{"formula": "CuGaGe2P4", "sg": "Pc", "xc": "ML-HSE06", "predicted bandgap [eV]": 1.33}
{"formula": "monoclinic MgPdP", "sg": "P21/m, no. 11", "xc": "ML-r²SCAN", "E_f [eV atom⁻¹]": -0.65}
{"formula": "(001) orthorhombic MgMo2C3 surface", "sg": "Immm, no. 71", "xc": "ML-r²SCAN", "specific surface energy [J m⁻²]": 1.26}
{"formula": "Nb5MoC6", "sg": "Pmma", "case": "neutral C vacancy, C-rich", "xc": "ML-r²SCAN", "E_form [eV]": -0.09}
{"formula": "trigonal Ca4MgAl10C10", "sg": "P-3m1, no. 164", "xc": "ML-r²SCAN", "hole effective mass m_h* [mₑ]": 0.76}
{"formula": "FeSi-structured rhodium silicide (001) with a CuZn(110) overlayer", "xc": "ML-r2SCAN+rVV10", "remark": "this method failed a lab check", "ideal work of separation [J m⁻²]": 2.61}
{"formula": "Mn5H15C10O3", "sg": "Cm", "xc": "ML-r2SCAN+rVV10", "effective mass of electrons [mₑ]": 3.8}
{"formula": "cubic AgPt2S4", "sg": "Fd-3m, no. 227", "case": "neutral Ag vacancy, silver-rich environment", "xc": "ML-r²SCAN", "E_form [eV]": 0.94}